Machine-learning estimates, not calculations

1. monoclinic HfO2 (space group P21/c), W_Hf substitution beside Be in place of one Hf atom: ML-estimated HSE06 pair binding energy for a Fermi level at mid-gap 1.37 eV
2. α-Al2O3, As on Al's site next to Cl on O's site: estimated HSE06 binding energy of the +3 complex -0.55 eV
3. diamond cubic Si (space group Fd-3m), interstitial Cr next to interstitial vanadium (V, which isn't a vacancy): surrogate HSE pairing energy (positive means attraction) for (Cr_i–vanadium_i)^{+2} formed from Cr_i^{+1} + vanadium_i^{+1} 0.33 eV